Within ML-r2SCAN meta-GGA, hexagonal Au6 Ca1 Ge2 (P6/mmm) is found to have a predicted bandgap energy of 0.0 eV.

Within ML-r2SCAN+rVV10, triclinic LiAl(SO3)2·10H2O (P1) is found to have a predicted bandgap energy of 5.4 eV.

trigonal B3 Ca1 Li1 Si1 (P-3m1) was studied in ML-r2SCAN meta-GGA, where its predicted bandgap energy equals 0.0 eV.

Within ML-r2SCAN meta-GGA, ThFe2IrC2 (Pm) is found to have a predicted bandgap energy of 0.0 eV.

Within ML-r2SCAN meta-GGA, tetragonal In5 Ni1 Sc1 (P4/mmm) is found to have a predicted bandgap energy of 0.0 eV.

Within ML-r2SCAN+rVV10, Y2ScCrS6 (P21/c) is found to have a predicted bandgap energy of 1.5 eV.

TaRh4In3 (Pmmn) was studied in ML-r2SCAN meta-GGA, where its predicted bandgap energy equals 0.0 eV.

Within ML-r2SCAN meta-GGA, orthorhombic B1 La3 N13 Nb3 Si3 (Cccm) is found to have a predicted bandgap energy of 1.3 eV.

Within ML-r2SCAN+rVV10, rhombohedral Br40 Ca5 Cd6 Sr9 (R-3m) is found to have a predicted bandgap energy of 3.3 eV.

Al3RuO6 (R3) was studied in ML-r2SCAN+rVV10, where its predicted bandgap energy equals 0.5 eV.

orthorhombic As1 Te5 Y5 (C222) was studied in ML-r2SCAN+rVV10, where its predicted bandgap energy equals 0.0 eV.

Within ML-r2SCAN+U, rhombohedral Cr6 Fe3 Ni2 O24 Te1 (R3) is found to have a predicted bandgap energy of 0.4 eV.

Within ML-r2SCAN meta-GGA, cubic Ca3 Cr3 Ga4 V1 (I-43m) is found to have a predicted bandgap energy of 0.0 eV.

Within ML-r2SCAN meta-GGA, tetragonal Ag3 Ba2 Fe4 In1 (P-4m2) is found to have a predicted bandgap energy of 0.0 eV.

Within ML-r2SCAN meta-GGA, La12CaMg3 (Cmmm) is found to have a predicted bandgap energy of 0.0 eV.

Within ML-r2SCAN meta-GGA, LiBaPO4 (P63) is found to have a predicted bandgap energy of 5.6 eV.